Compound & Symmetry & Method & Formation energy [eV per atom] \\
\hline
Bi6Sr2Ru8O27 & P-3m1 & ML-DFT (r2SCAN) & -1.39 \\